These calculated values have been blurred a little, so none is exact

F on O's site next to Y on Al's site in α-Al2O3 in R-3c was studied in approximate HSE06, where its binding energy for F_O^- + Y_Al^0 ⇌ (F_O–Y_Al)^- (> 0 is attractive) equals 0.88 eV.

Within approximate HSE06, Si on Hf's site next to Zr on Hf's site in HfO2 in Pca21 is found to have a binding energy for Si_Hf^2- + Zr_Hf^0 ⇌ (Si_Hf–Zr_Hf)^2- (> 0 is attractive) of 0.7 eV.

Within approximate r2SCAN, the N–vacancy pair moving on the C sublattice in 3C-SiC (charge state +1) is found to have an energy barrier for three-dimensional migration of 4.27 eV.

The vacancy–Al complex (v_N–Al_Ga) in wurtzite GaN was studied in approximate HSE06, where its binding energy for Al_Ga^0 + v_N^3+ ⇌ (Al_Ga–v_N)^3+ (> 0 is attractive) equals 0.02 eV.

The Sn–Cl complex (Sn_Ga–Cl_O) in β-Ga2O3 in C2/m, #12 was studied in approximate HSE06, where its binding energy for neutral pair from neutral constituents (> 0 is attractive) equals -0.82 eV.